a Na0.5Ag0.5SbO3/Ca0.5Pb0.5TiO3 heterostructure, strained to PbHfO3 (001) was studied in an ML model of a dielectric-dependent hybrid + SOC (remark: this method failed a lab check), where its conduction-band offset (second layer minus the first layer) equals 1.5 eV.
Within an ML model of a dielectric-dependent hybrid + SOC, a PbSnO3/Sr0.5Ca0.5ZrO3 heterostructure, strained to BaZr0.75Ti0.25O3 (001) (remark: this method failed a lab check) is found to have a conduction-band offset (second layer minus the first layer) of 2.0 eV.